Ta2Si2B3 (P-62c) / ML-r2SCAN meta-GGA / single-crystal elastic constant C12: 142 GPa
LaMgHg2Al2 (P-3m1) / ML-r2SCAN meta-GGA / single-crystal elastic constant C12: 52 GPa
Y8AsP4Se3 (R-3m) / ML-r2SCAN meta-GGA / single-crystal elastic constant C12: 40 GPa
Yb10TaCoSi8 (P1) / ML-r2SCAN meta-GGA / single-crystal elastic constant C12: 37 GPa
MnRu2Se5 (P21) / ML-r2SCAN meta-GGA / single-crystal elastic constant C12: 47 GPa
IrPt3Cu2 (P1) / ML-r2SCAN meta-GGA / single-crystal elastic constant C12: 194 GPa
ordered Sr0.25Ca0.75V2O6 (Cm) / ML-r2SCAN+U / single-crystal elastic constant C12: 40 GPa
BaIr2GaGe (P4/nmm) / ML-r2SCAN meta-GGA / single-crystal elastic constant C12: 83 GPa
Cu12Sn3C2S3Br4 (P2/m) / ML-r2SCAN meta-GGA / single-crystal elastic constant C12: 31 GPa
HoNi2Ga4 (I4/mmm) / ML-r2SCAN meta-GGA / single-crystal elastic constant C12: 90 GPa
SrMgCo4Sb2N2 (Pmma) / ML-r2SCAN meta-GGA / single-crystal elastic constant C12: 57 GPa
Sr5Y2Ni8Sn2Sb6Ir2 (P-4m2) / ML-r2SCAN meta-GGA / single-crystal elastic constant C12: 48 GPa
Ho6Mg3Co2Te6Ir (R-3m) / ML-r2SCAN+rVV10 / single-crystal elastic constant C12: 42 GPa
NiMn2Ti3(PO4)6 (R3) / ML-r2SCAN+U / single-crystal elastic constant C12: 97 GPa
ZnAl2Te2O2 (C2) / ML-r2SCAN+rVV10 / single-crystal elastic constant C12: 45 GPa
Hf2Mo6C7 (P63/mmc) / ML-r2SCAN meta-GGA / single-crystal elastic constant C12: 176 GPa
TiCr2Al5 (F-43m) / ML-r2SCAN meta-GGA / single-crystal elastic constant C12: 52 GPa
La5Ga5Al2 (C2/m) / ML-r2SCAN meta-GGA / single-crystal elastic constant C12: 39 GPa
TaNCrMn (P4mm) / ML-r2SCAN meta-GGA / single-crystal elastic constant C12: 106 GPa
Ag4HfSe4 (I-42m) / ML-r2SCAN+rVV10 / single-crystal elastic constant C12: 40 GPa
CuBiAu2 (P-3m1) / ML-r2SCAN meta-GGA / single-crystal elastic constant C12: 97 GPa
AgZr2CoCu2Mn3 (Amm2) / ML-r2SCAN meta-GGA / single-crystal elastic constant C12: 88 GPa
Ba2Zn7F18 (P-1) / ML-r2SCAN+U / single-crystal elastic constant C12: 58 GPa
Ca2ZnAl2 (P4/mbm) / ML-r2SCAN meta-GGA / single-crystal elastic constant C12: 31 GPa